| formula | space group | case | theory | remark | result |
|---|---|---|---|---|---|
| Bi2FeGaO6 | Pc | - | ML-r2SCAN+U, with HSE06's ε∞ | - | static permittivity 43 |
| Ti₃Nb₂Al₃Ir₂Sb₅ (1 3 0) | #44 | - | ML-PBEsol | - | surface energy 1.6 J/m² |
| Ta | #229 | dilute-limit Al incorporation | ML-r²SCAN | - | heat of solution from its element -0.4 eV |
| Zr₂Si(101)/BiO₂(111) junction | - | - | ML-r2SCAN+rVV10 | this method failed a lab check | work of separation 5.4 J/m² |
| MnSb (101̄0) | #194 | - | ML-RPBE | - | adsorption energy of O by RPBE 0.1 eV |
| P63mc CdSe(10-10) on Fm-3m SnTe(100) | - | - | ML-r2SCAN+rVV10 | this method failed a lab check | work of separation 0.4 J/m² |
| TiSiTe | #130 | - | ML-r²SCAN | - | energy of formation -0.7 eV per atom |
| a-Al₀.₆₁Te₀.₂₄Ta₀.₁₅O₀.₉N₀.₅₈ | - | - | ML-r²SCAN | a learned potential made the glass | static dielectric constant 14 |